Estimated by a model fitted to DFT

According to ML-predicted r2SCAN+rVV10, B3 BeTe(111)A with a cubic PbF₂(111) overlayer has an interface separation energy of 1.22 J/m^2.

At the ML-predicted r2SCAN+rVV10 level, orthorhombic GeAsSe(001) with a cubic ZrN(100) overlayer (remark: this method failed a lab check: work of separation) shows an interface separation energy of 0.95 J/m^2.

According to ML-predicted r2SCAN+rVV10, the Ga₂O₃(112̄0) (corundum type)/Ta(110) interface (remark: this method failed a lab check: a work of adhesion's change between two substrates) has a work of interfacial separation per unit area of 3.61 J/m^2.

At the ML-predicted r2SCAN+rVV10 level, cubic RbCl(100) with a cubic LaPt₂(111) overlayer (remark: this method failed a lab check: work of separation) shows an interface separation energy of 0.55 J/m^2.

According to ML-predicted r2SCAN+rVV10, Cmcm BaCu4S3(010) on R-3c Al6Ge5(11-20) has an interface separation energy of 0.82 J/m^2.

At the ML-predicted r2SCAN+rVV10 level, Rh(111) on W5Si3(101) (W5Si3 structure) (remark: this method has passed no lab check, and failed one on pairs that react) shows a work of interfacial separation per unit area of 5.35 J/m^2.

At the ML-predicted r2SCAN+rVV10 level, orthorhombic Sr₂In₂O₅(100) with an orthorhombic SrH₂(001) overlayer shows an interface separation energy of 2.1 J/m^2.

According to ML-predicted r2SCAN+rVV10, fcc Cu(100) with a cubic ScPt₃(111) overlayer has an interface separation energy of 3.52 J/m^2.

At the ML-predicted r2SCAN+rVV10 level, cubic NbC(100) with a tetragonal HfH₂(101) overlayer shows an interface separation energy of 2.1 J/m^2.

According to ML-predicted r2SCAN+rVV10, Fd-3m Ge(110) on Pnma LaCrO3(001) has an interface separation energy of 1.51 J/m^2.

According to ML-predicted r2SCAN+rVV10, rhombohedral SnSb₂Te₄(0001) with a tetragonal Ni₃P(101) overlayer (remark: this method failed a lab check: work of separation) has an interface separation energy of 1.13 J/m^2.

According to ML-predicted r2SCAN+rVV10, cubic SrF₂(111) with a monoclinic TaSe₃(001) overlayer (remark: this method failed a lab check: work of separation) has an interface separation energy of 0.24 J/m^2.

According to ML-predicted r2SCAN+rVV10, FeB-type TiB(101) with a tetragonal MoO₂(100) overlayer has an interface separation energy of 3.97 J/m^2.

According to ML-predicted r2SCAN+rVV10, tetragonal AgAlSe₂(103) with a cubic BaNbO₃(110) overlayer (remark: this method failed a lab check: work of separation) has an interface separation energy of 1.29 J/m^2.

According to ML-predicted r2SCAN+rVV10, tetragonal ZrS(001) with a bct In(110) overlayer has an interface separation energy of 0.58 J/m^2.

At the ML-predicted r2SCAN+rVV10 level, 4H SiC(101̄0) with a trigonal TiS₂(0001) overlayer shows an interface separation energy of 1.1 J/m^2.

According to ML-predicted r2SCAN+rVV10, cubic LaMg(110) with a tetragonal Ti₅Se₄(110) overlayer has an interface separation energy of 1.59 J/m^2.

According to ML-predicted r2SCAN+rVV10, cubic SrCl₂(111) with a rhombohedral Ga₂O₃(0001) overlayer has an interface separation energy of 0.85 J/m^2.

According to ML-predicted r2SCAN+rVV10, Rh(001) on LaInO3(010) (orthorhombic perovskite structure) (remark: this method failed a lab check: a work of adhesion's change between two substrates) has a work of interfacial separation per unit area of 2.41 J/m^2.

At the ML-predicted r2SCAN+rVV10 level, NaCl-type InTe(111) with a tetragonal Hf₅Te₄(100) overlayer shows an interface separation energy of 0.86 J/m^2.

According to ML-predicted r2SCAN+rVV10, rhombohedral RbDyO₂(101̄1) with a hexagonal Ti₂AlC(0001) overlayer (remark: this method failed a lab check: work of separation) has an interface separation energy of 1.66 J/m^2.

According to ML-predicted r2SCAN+rVV10, face-centered cubic Ac(111) with a monoclinic Cu₆Sn₅(100) overlayer has an interface separation energy of 2.06 J/m^2.

At the ML-predicted r2SCAN+rVV10 level, hexagonal InGaO₃(101̄0) with a cubic AlP(111)A overlayer shows an interface separation energy of 1.48 J/m^2.

At the ML-predicted r2SCAN+rVV10 level, FeB-type TiB(101) with a CsCl-type HoMg(100) overlayer shows an interface separation energy of 3.32 J/m^2.